Estimated by a model fitted to DFT

Fm-3m Fe3Al(110) on I-43d Y2C3(110)
functional: ML-r2SCAN+rVV10
work of separation W_sep: 2.39 J m⁻²

Ca4P2O(001)/BAsO4(100) interface
functional: ML-r2SCAN+rVV10
work of separation W_sep: 1.18 J m⁻²

NiGe(001)/CaSe(100) interface
functional: ML-r2SCAN+rVV10
remark: this method failed a lab check: work of separation
work of separation W_sep: 0.64 J m⁻²

P213 RuSi(100) on Fm-3m NaI(100)
functional: ML-r2SCAN+rVV10
work of separation W_sep: 0.96 J m⁻²

LaCuO3(01-12)/Cu3VSe4(100) interface
functional: ML-r2SCAN+rVV10
remark: this method failed a lab check: work of separation
work of separation W_sep: 1.15 J m⁻²

tetragonal YSi2(001)/BaMoO3(100) interface
functional: ML-r2SCAN+rVV10
work of separation W_sep: 2.43 J m⁻²

Nb(100)/MgF2(101) interface
functional: ML-r2SCAN+rVV10
remark: this method failed a lab check: work of separation
work of separation W_sep: 0.85 J m⁻²

TiGa3(001)/RbTbS2(10-11) interface
functional: ML-r2SCAN+rVV10
remark: this method failed a lab check: work of separation
work of separation W_sep: 0.84 J m⁻²

ScGe(111)/YNiSb(110) interface
functional: ML-r2SCAN+rVV10
remark: this method failed a lab check: work of separation
work of separation W_sep: 1.95 J m⁻²

FeSe2(010)/rhombohedral GeTe(11-20) interface
functional: ML-r2SCAN+rVV10
work of separation W_sep: 0.51 J m⁻²

LaGa2(10-12)/Nb3Pt(110) interface
functional: ML-r2SCAN+rVV10
work of separation W_sep: 3.18 J m⁻²

F-43m InSb(110) on P63mc CdS(11-20)
functional: ML-r2SCAN+rVV10
work of separation W_sep: 0.39 J m⁻²

Ti2GaC(0001)/ZnSb(100) interface
functional: ML-r2SCAN+rVV10
remark: this method failed a lab check: work of separation
work of separation W_sep: 3.05 J m⁻²

I4/mmm NbPd3(112) on R-3c RhF3(0001)
functional: ML-r2SCAN+rVV10
remark: this method failed a lab check: work of separation
work of separation W_sep: 2.75 J m⁻²

SrTiO3(100)/Ca3Ti2O7(100) interface
functional: ML-r2SCAN+rVV10
work of separation W_sep: 2.93 J m⁻²

Rh(100)/NdS2(100) interface
functional: ML-r2SCAN+rVV10
remark: this method failed a lab check: work of separation
work of separation W_sep: 2.4 J m⁻²

LaRh(111)/Na(100) interface
functional: ML-r2SCAN+rVV10
work of separation W_sep: 0.76 J m⁻²

Ti3SiC2(0001)/NbIr3(111) interface
functional: ML-r2SCAN+rVV10
work of separation W_sep: 5.1 J m⁻²

HfGe2(010)/Ta5N6(0001) interface
functional: ML-r2SCAN+rVV10
work of separation W_sep: 2.92 J m⁻²

YAg(110)/LuIr2(110) interface
functional: ML-r2SCAN+rVV10
work of separation W_sep: 3.67 J m⁻²

ScRh3(110)/Ti2GaN(0001) interface
functional: ML-r2SCAN+rVV10
work of separation W_sep: 5.33 J m⁻²

TaB2(10-11)/cubic ZrO2(110) interface
functional: ML-r2SCAN+rVV10
remark: this method failed a lab check: work of separation
work of separation W_sep: 1.69 J m⁻²

Bi(0001)/bcc W(100) interface
functional: ML-r2SCAN+rVV10
work of separation W_sep: 2.2 J m⁻²

HfSi(001)/ZrSe3(001) interface
functional: ML-r2SCAN+rVV10
remark: this method failed a lab check: work of separation
work of separation W_sep: 1.07 J m⁻²

Cmmm Ta5B6(010) on Pn-3m SiC2N4(110)
functional: ML-r2SCAN+rVV10
remark: this method failed a lab check: work of separation
work of separation W_sep: 0.82 J m⁻²

CdTe(110)/CrN(100) interface
functional: ML-r2SCAN+rVV10
work of separation W_sep: 0.54 J m⁻²

ZrN(100)/ThOSe(001) interface
functional: ML-r2SCAN+rVV10
remark: this method failed a lab check: work of separation
work of separation W_sep: 1.02 J m⁻²

Ti3AlC(110)/ThRh3(111) interface
functional: ML-r2SCAN+rVV10
work of separation W_sep: 4.46 J m⁻²

CuGaO2(01-12)/Rb2Te(110) interface
functional: ML-r2SCAN+rVV10
work of separation W_sep: 0.71 J m⁻²

NbGa3(001)/TiSe(10-10) interface
functional: ML-r2SCAN+rVV10
work of separation W_sep: 1.46 J m⁻²

Dy(0001)/LaRh2(111) interface
functional: ML-r2SCAN+rVV10
work of separation W_sep: 2.83 J m⁻²

P-62m Pd2Ge(11-21) on Im-3m Mo(110)
functional: ML-r2SCAN+rVV10
work of separation W_sep: 3.85 J m⁻²